These calculated values have been blurred a little, so none is exact

Formula	Symmetry	System	Theory	Result
GeO2	P42/mnm	Sb migration by the interstitial mechanism, rutile, charge +3	approximate r2SCAN meta-GGA	migration barrier in all three dimensions 2.36 eV
monoclinic ZrO$_{2}$	#14	complex of a Hf substitutional on Zr and a native O interstitial	approximate HSE06 hybrid DFT	(0/2+) CTL above the VBM 1.21 eV